Surrogate-model predictions

tetragonal CoSn$_2$(110) on a trigonal Ti$_3$O(10-10) substrate by surrogate r2SCAN+rVV10 -> work of separation 3.19 J/m²
cubic LaRh$_2$(111) on a cubic InSb(111)A substrate by surrogate r2SCAN+rVV10 (remark: this method failed a lab check: work of separation) -> work of separation 2.03 J/m²
hexagonal Ru(0001) on a CsCl-type SmRh(111) substrate by surrogate r2SCAN+rVV10 -> work of separation 3.67 J/m²
Fm-3m Rb2Te(111) on Pmc21 AlGaN2(010) [wurtzite (10-10)] by surrogate r2SCAN+rVV10 -> work of separation 0.79 J/m²
orthorhombic YSi(010) on an orthorhombic ZrGeTe$_4$(010) substrate by surrogate r2SCAN+rVV10 (remark: this method failed a lab check: work of separation) -> work of separation 1.21 J/m²
tetragonal BaNb$_4$O$_6$(001) on a cubic MgPd(110) substrate by surrogate r2SCAN+rVV10 -> work of separation 1.21 J/m²
trigonal Co$_2$AlSi$_2$(01-11) on a cubic IrP$_3$(100) substrate by surrogate r2SCAN+rVV10 (remark: this method failed a lab check: work of separation) -> work of separation 2.1 J/m²
tetragonal NbP(101) on a cubic LaPd$_3$(100) substrate by surrogate r2SCAN+rVV10 -> work of separation 3.41 J/m²